HfAlTaLaON glass (20.1 at.% Hf, 5.9 at.% Al, 4.9 at.% Ta, 3.8 at.% La, 62 at.% O and 3.3 at.% N) | ML-r2SCAN+rVV10 (remark: a learned potential made the glass) | Young's modulus E: 133 GPa
W-B-Al glass (45 at.% B and 6 at.% Al, balance W) | ML-r2SCAN meta-GGA (remark: a learned potential made the glass; the modulus is about 15% above a fully relaxed glass's) | Young's modulus E: 292 GPa
non-crystalline W-Si-Zr-Ti (20 at.% Si, 12 at.% Zr and 12 at.% Ti, balance W) | ML-r2SCAN meta-GGA (remark: a learned potential made the glass; the modulus is about 15% above a fully relaxed glass's) | Young's modulus E: 187 GPa
indium niobium tin oxide glass (Nb/(In+Nb+Sn) = 0.3, Sn/(In+Nb+Sn) = 0.22) | ML-r2SCAN+rVV10 (remark: a learned potential made the glass) | Young's modulus E: 103 GPa
Si-Zr glass (47 at.% Zr, balance Si, mass density 2.531 g cm⁻³) | ML-r2SCAN+rVV10 (remark: a learned potential made the glass) | Young's modulus E: 143 GPa
amorphous Al54B33Mo13 oxide | ML-r2SCAN+rVV10 (remark: a learned potential made the glass) | Young's modulus E: 95 GPa
amorphous Si57Fe37Hf6 oxide | ML-r2SCAN+rVV10 (remark: a learned potential made the glass) | Young's modulus E: 67 GPa
amorphous Te58Ca30Si12 oxide | ML-r2SCAN+rVV10 (remark: a learned potential made the glass) | Young's modulus E: 47.3 GPa
Te-Si-Zn glass (42 at.% Si and 5 at.% Zn, balance Te) | ML-r2SCAN+rVV10 (remark: a learned potential made the glass) | Young's modulus E: 25.9 GPa
SiBiAlON glass (20.2 at.% Si, 10.3 at.% Bi, 6.2 at.% Al, 59.5 at.% O and 3.8 at.% N) | ML-r2SCAN+rVV10 (remark: a learned potential made the glass) | Young's modulus E: 69 GPa
calcium boron oxide glass (B/(Ca+B) = 0.47) | ML-r2SCAN+rVV10 (remark: a learned potential made the glass) | Young's modulus E: 66 GPa
non-crystalline Ni-Zr (17 at.% Zr, balance Ni) | ML-r2SCAN meta-GGA (remark: a learned potential made the glass; the modulus is about 15% above a fully relaxed glass's) | Young's modulus E: 122 GPa
non-crystalline Zr-Nb-B (45 at.% Nb and 6 at.% B, balance Zr) | ML-r2SCAN meta-GGA (remark: a learned potential made the glass; the modulus is about 15% above a fully relaxed glass's) | Young's modulus E: 77 GPa
Ge-Te-Ta-S glass (37 at.% Te, 16 at.% Ta and 6 at.% S, balance Ge) | ML-r2SCAN+rVV10 (remark: a learned potential made the glass) | Young's modulus E: 39.9 GPa
Zr-Ir-N-Ti glass (28 at.% Ir, 17 at.% N and 8 at.% Ti, balance Zr) | ML-r2SCAN meta-GGA (remark: a learned potential made the glass; the modulus is about 15% above a fully relaxed glass's) | Young's modulus E: 128 GPa
amorphous As41Ge21Se38 | ML-r2SCAN+rVV10 (remark: a learned potential made the glass) | Young's modulus E: 22.9 GPa
Ge-Se-Sb-Te glass (26 at.% Se, 25 at.% Sb and 14 at.% Te, balance Ge) | ML-r2SCAN+rVV10 (remark: a learned potential made the glass) | Young's modulus E: 30.2 GPa
Ge-Te-Se glass (33 at.% Te and 18 at.% Se, balance Ge) | ML-r2SCAN+rVV10 (remark: a learned potential made the glass) | Young's modulus E: 29.2 GPa
niobium germanium oxide glass (Ge/(Nb+Ge) = 0.34) | ML-r2SCAN+rVV10 (remark: a learned potential made the glass) | Young's modulus E: 58 GPa
SiC0.282 glass (mass density 2.819 g cm⁻³) | ML-r2SCAN+rVV10 (remark: a learned potential made the glass) | Young's modulus E: 180 GPa
BAlYON glass (29.5 at.% B, 11 at.% Al, 1.7 at.% Y, 46.8 at.% O and 11 at.% N) | ML-r2SCAN+rVV10 (remark: a learned potential made the glass) | Young's modulus E: 76 GPa
Pb-Se-Te-Sn glass (29 at.% Se, 27 at.% Te and 10 at.% Sn, balance Pb) | ML-r2SCAN+rVV10 (remark: a learned potential made the glass) | Young's modulus E: 23.8 GPa
tin tellurium zinc aluminum oxide glass (Te/(Sn+Te+Zn+Al) = 0.39, Zn/(Sn+Te+Zn+Al) = 0.08, Al/(Sn+Te+Zn+Al) = 0.07) | ML-r2SCAN+rVV10 (remark: a learned potential made the glass) | Young's modulus E: 80 GPa
Se-Al-Ga-Si glass (29 at.% Al, 20 at.% Ga and 15 at.% Si, balance Se) | ML-r2SCAN+rVV10 (remark: a learned potential made the glass) | Young's modulus E: 64 GPa
MgBiON glass (23.7 at.% Mg, 21.9 at.% Bi, 50 at.% O and 4.4 at.% N) | ML-r2SCAN+rVV10 (remark: a learned potential made the glass) | Young's modulus E: 68 GPa
Zr-Hf-Ti-O glass (cation ratio Zr:Hf:Ti = 58:22:20) | ML-r2SCAN+rVV10 (remark: a learned potential made the glass) | Young's modulus E: 139 GPa
B-C glass (37 at.% C, balance B, mass density 2.411 g cm⁻³) | ML-r2SCAN+rVV10 (remark: a learned potential made the glass) | Young's modulus E: 332 GPa
hafnium silicon lanthanum aluminum oxide glass (Si/(Hf+Si+La+Al) = 0.28, La/(Hf+Si+La+Al) = 0.19, Al/(Hf+Si+La+Al) = 0.04) | ML-r2SCAN+rVV10 (remark: a learned potential made the glass) | Young's modulus E: 104 GPa
Ge-Sb-Se glass (31 at.% Sb and 29 at.% Se, balance Ge) | ML-r2SCAN+rVV10 (remark: a learned potential made the glass) | Young's modulus E: 36.9 GPa
amorphous Ni40W33Ta17B10 | ML-r2SCAN meta-GGA (remark: a learned potential made the glass; the modulus is about 15% above a fully relaxed glass's) | Young's modulus E: 188 GPa
SiAlON glass (30.6 at.% Si, 11.3 at.% Al, 18 at.% O and 40.1 at.% N) | ML-r2SCAN+rVV10 (remark: a learned potential made the glass) | Young's modulus E: 206 GPa
amorphous Ge12In30Se58 | ML-r2SCAN+rVV10 (remark: a learned potential made the glass) | Young's modulus E: 32.1 GPa